# Properties predicted by machine learning for materials that may not exist (not first-principles results)

compound & symmetry & case & theory & remark & result \\
\hline
a-SiO$_2$/(Al,V)O$_x$/a-HfO$_2$ (interlayer with Al:V = 50:50 and 10.9×10¹⁴ cations cm⁻²) & - & - & ML-r2SCAN meta-GGA & a learned potential made the glass; this method failed a lab check; the HfO2 is largely crystalline & V$_t$ shift 0.03 V \\
Ge$_3$O$_3$Se & R$\bar{3}$, No. 148 & - & ML-r2SCAN meta-GGA & - & electron effective mass m* 0.8 m0 \\
Ga$_9$As$_8$N & P1, No. 1 & - & ML-r2SCAN meta-GGA & - & ε$_∞$ 12 \\
LaScO$_3$/Bi$_{0.5}$Y$_{0.5}$ScO$_3$ heterojunction, pseudomorphic on KTaO$_3$(001) & - & - & an ML model of a dielectric-dependent hybrid + SOC & this method failed a lab check & valence band lineup (LaScO$_3$ measured from Y$_{0.5}$Bi$_{0.5}$ScO$_3$) -0.9 eV \\
WIr$_3$ on AlP(001) & - & - & ML-r2SCAN with HSE06 band edges & this method failed a lab check & barrier height Φ$_{Bn}$ 0.7 eV \\
Nb$_2$TaLiK$_2$O$_6$ & P$\bar{6}$m2, No. 187 & - & ML-HSE06 hybrid DFT & - & predicted bandgap energy 2.1 eV \\
amorphous Y63Si23Ni14 oxynitride with 5% N & - & - & ML-r2SCAN with HSE06's shift & a learned potential made the glass; this method failed a lab check & predicted E$_{Tauc}$ 4.6 eV \\
AuCu on diamond(001) & - & - & ML-r2SCAN meta-GGA & - & interfacial energy per unit area (γ$_{int}$) 4.6 J/m^2 \\
InAgThO$_4$ & P4/nmm, No. 129 & neutral vacant oxygen site (VO), O-rich conditions & ML-r2SCAN meta-GGA & - & energy of formation 3.4 eV \\
BaTe$_2$O$_6$ & Cmcm, No. 63 & nitrogen replacing tellurium (NTe) & an ML model of the study of a defect (r2SCAN, against HSE06's band edges, with one trapped carrier's self-interaction removed) & further charges may be stable & E$_f$(defect) at E$_F$ = (E$_V$ + E$_C$)/2 for the most favorable chemical potentials 4.0 eV \\
BiB$_4$O$_9$H$_3$ & P$\bar{1}$, No. 2 & - & ML-r2SCAN meta-GGA & - & formation enthalpy -2.0 eV atom⁻¹ \\
Mo$_5$W$_6$Ta & Immm, No. 71 & - & ML-r2SCAN meta-GGA & - & Drude plasma energy ħΩ_p 6.7 eV \\